- BiAsTe<sub>3</sub> [R3m, no. 160], selenium replacing arsenic (SeAs): ML-r2SCAN with HSE06 band edges (remark: further charges may be stable) (+1/0) thermodynamic transition level above the valence band edge 0.5 eV
- MgSr<sub>2</sub>SO<sub>6</sub> [Fm-3m, no. 225], aluminum replacing magnesium (AlMg): ML-r2SCAN with HSE06 band edges (remark: further charges may be stable) (+1/0) thermodynamic transition level above the valence band edge 4.9 eV
- TcKH<sub>2</sub>F<sub>8</sub> [P-1, no. 2], fluorine vacancy (VF): ML-HSE06 (remark: further charges may be stable) (+1/0) thermodynamic transition level above the valence band edge 1.3 eV
- β-lithium nitridoborate, oxygen replacing nitrogen (ON): ML-HSE06 (remark: further charges may be stable) (+1/0) thermodynamic transition level above the valence band edge 3.4 eV
- scandium tantalate [Pnc2, no. 30], nickel replacing scandium (NiSc): ML-r2SCAN with HSE06 band edges (remark: further charges may be stable) (+1/0) thermodynamic transition level above the valence band edge 1.4 eV
- Al<sub>3</sub>CuP<sub>2</sub>S<sub>2</sub> [P-4m2, no. 115], sulfur on the phosphorus site (SP): ML-HSE06 (remark: further charges may be stable) (+1/0) thermodynamic transition level above the valence band edge 2.0 eV
- SrBa<sub>5</sub>O<sub>6</sub> [C2/m, no. 12], nickel replacing strontium (NiSr): ML-HSE06 (remark: further charges may be stable) (+1/0) thermodynamic transition level above the valence band edge 0.5 eV
- Ga<sub>2</sub>TeSe<sub>2</sub> [I4<sub>1</sub>md, no. 109], chromium replacing gallium (CrGa): ML-r2SCAN+rVV10 with HSE06 band edges (remark: further charges may be stable) (+1/0) thermodynamic transition level above the valence band edge 0.3 eV
- V<sub>2</sub>Te<sub>3</sub>P<sub>4</sub>O<sub>18</sub> [C2/c, no. 15], fluorine replacing oxygen (F<sub>O</sub>): ML-HSE06 (remark: further charges may be stable) (+1/0) thermodynamic transition level above the valence band edge 2.3 eV
- aluminium vanadate [I-4, no. 82], fluorine replacing oxygen (F<sub>O</sub>): ML-HSE06 (remark: further charges may be stable) (+1/0) thermodynamic transition level above the valence band edge 2.6 eV
- Ba3Ca2Si2N6 [C2/c], Cr on Ca's site: ML-r2SCAN with HSE06 band edges (remark: further charges may be stable) (+1/0) thermodynamic transition level above the valence band edge 1.5 eV
- In2AlN3 [Cmc21], interstitial H: ML-DD-RSH-CAM (remark: further charges may be stable) (+1/0) thermodynamic transition level above the valence band edge 2.3 eV
- Ag3PSe4 [Pmn21], F on Se's site: ML-HSE06 (remark: further charges may be stable) (+1/0) thermodynamic transition level above the valence band edge 1.1 eV
- SnTiCa<sub>2</sub>Si<sub>2</sub>O<sub>10</sub> [P-1, no. 2], indium replacing tin (InSn): ML-r2SCAN with HSE06 band edges (remark: further charges may be stable) (+1/0) thermodynamic transition level above the valence band edge 0.9 eV
- Cu2MnGeTe4 [I-42m], Rh on Ge's site: ML-HSE06 (remark: further charges may be stable) (+1/0) thermodynamic transition level above the valence band edge 0.1 eV
- Ca2Si [Pnma], interstitial Na: ML-HSE06 (remark: further charges may be stable) (+1/0) thermodynamic transition level above the valence band edge 0.7 eV